However they are worded, all statements below give machine-learned estimates of the named method's results, not calculations or measurements. Some random noise has been added.

Using surrogate HSE06, we find that the binding energy of the added interstitial for the Cl interstitial trapped by the As3V cluster in germanium (remark: all defects neutral) is 2.4 eV.
If surrogate HSE06 is used for Au at an interstitial site attached to the N3V cluster in Si, the resulting interstitial detachment energy (cost of moving the added interstitial far from the cluster, all species neutral) is 3.70 eV.
The incremental interstitial binding energy obtained with surrogate HSE06 for Ge (Fd-3m) containing an extra vanadium atom between lattice sites attached to a vacancy decorated with two Bi on adjacent substitutional sites (remark: all defects neutral) is 1.83 eV.
Turning to Ge containing C occupying one Ge site and substitutional Ba as nearest neighbours, the surrogate HSE06 neutral complex binding energy amounts to 1.34 eV.
In surrogate HSE06, the defect-defect binding energy associated with a defect pair in Ge (Fd-3m) with the Mg_Ge substitutional defect next to one Ru atom in place of a host Ge atom (remark: all defects neutral) is 1.01 eV.
The neutral-pair binding energy (positive when the pair is more stable than its separate neutral parts) that surrogate HSE06 assigns to the Cu_i defect as a nearest neighbour of the Fe_Si substitutional defect in silicon is 1.92 eV.
Applied to an extra C atom between lattice sites directly beside one Hf atom in place of a host Ge atom in SiGe, surrogate HSE06 gives the neutral-pair binding energy (positive when the pair is more stable than its separate neutral parts) as 2.1 eV.
Turning to a cluster of four Sn substituted next to a vacancy in Ge after capturing an interstitial Al atom (remark: all defects neutral), the surrogate HSE06 interstitial-to-cluster binding energy amounts to 3.23 eV.
Within the surrogate HSE06 approximation, the binding energy (cost of moving the two defects far apart, all species neutral) for the nearest-neighbour configuration of the Cd-on-Si substitution and Mn at an interstitial site in SiGe takes the value about 1.8 eV.
The value we adopt for the surrogate HSE06 interstitial trapping energy of the defect in silicon made by adding a single B interstitial to a monovacancy with one C substituted in its first shell (remark: all defects neutral) is about 6.4 eV.
